Rough figures, taken from calculations and perturbed at random

According to approximate HSE06, N on B's site next to O on N's site in h-BN (P63/mmc) (remark: some electrons of N_B–O_N(-2) may be the host's own) has a transition level above valence band (-1/-2) of 5.31 eV.
At the approximate HSE06 level, Sc on Si's site next to a vacancy of C in 4H-SiC (P63mc) shows a transition level above valence band (+1/0) of 1.36 eV.